These calculated values have been blurred a little, so none is exact.

The approximate HSE prediction for the metastable transition level below conduction band (0/-1) of a Cl–La defect pair (Cl_O–La_Al) in alpha-Al₂O₃ (R-3c, No. 167) (remark: Cl_O–La_Al(-1) has rearranged away from the named sites; the host may rearrange around Cl_O–La_Al(-1)) is 0.74 eV.
With approximate r²SCAN+rVV10 with HSE06 band edges, the hole barrier for the Ru (0001)/1L Bi₂Se₃ junction (remark: this method failed a lab check: a barrier's change between two contacts, against spectra) is about 1.71 eV.
Checked the approximate HSE06 + SOC hole barrier from the first layer into the second for the GaSb–ZnMgTe (Zn fraction 0.6875) heterointerface on GaSb(110) and got 1.1 eV.
Property: binding energy (positive if they attract) (between neutral defects); system: a La–Zr defect pair (La_Hf–Zr_Hf) in monoclinic HfO₂; approximate HSE value: -0.16 eV.
We consider the Si₀.₅Ge₀.₅/Si(110) heterostructure with an interfacial Ge or Si atom replaced by Zn (1.19·10¹⁴ at./cm²) (remark: the alloy is an ordered stand-in), for which the approximate HSE segregation energy (from the interior of Si0.5Ge0.5) is 0.06 eV.
The approximate r²SCAN value of the upper bound on the migration barrier (in all three dimensions) for migration of the Ni interstitial in wurtzite AlN (P6₃mc, No. 186, q=+2, unpaired electrons: 2) is about 3.03 eV.
[approximate HSE] The binding energy (positive if they attract) (Fermi level at the conduction band's bottom) for a B–F defect pair (B_Si–Fᵢ) in zincblende Si₀.₅Ge₀.₅ (atomically ordered alloy) (remark: B_Si–F_i can rearrange into a lower defect; B_Si(-1) can rearrange into a lower defect; F_i can rearrange into a lower defect) is about -1.01 eV.
Evaluating the top of the highest hop in which the guest moves for B-vacancy-assisted migration of B-site Fe in zincblende BN (F-43m, No. 216, q=-3, unpaired electrons: 1) with approximate HSE gives 2.3 eV.
[approximate r²SCAN] The segregation energy (from the interior of Si0.5Ge0.5) for the Si₀.₅Ge₀.₅/Si(001) heterostructure with an interfacial Ge or Si atom replaced by Al (1.69·10¹⁴ at./cm²) (remark: the alloy is an ordered stand-in) is 0.1 eV.
For the unrelaxed work of separation for monolayer GaSe on Ag(110), the approximate r²SCAN+rVV10 value is about 0.5 J/m².
Density functional theory with approximate r²SCAN puts the upper bound on the migration barrier (in all three dimensions) for Ti-vacancy-assisted migration of Ti-site Al in hcp Ti (P6₃/mmc, No. 194) at about 1.44 eV.
The table lists the approximate HSE migration barrier (in all three dimensions) for migration of the Mn interstitial in bixbyite Sc₂O₃ (Ia-3, No. 206, q=+2, unpaired electrons: 5) as about 1.60 eV.
Method: approximate r²SCAN (VASP, unrelaxed); property: segregation energy from the bulk; structure: the amorphous Ti₀.₅₀(Si,Ge)0.50 contact to Si₀.₅Ge₀.₅ with Ge replaced by B at film site 3 (neighbouring atoms 4 Ti and 3 Si, wide sample 3); value: -1.11 eV.
Within approximate r²SCAN with HSE06 band edges, the electron barrier for TiN on ZnO(000-1) (remark: this method failed its lab check) comes to about -0.36 eV.
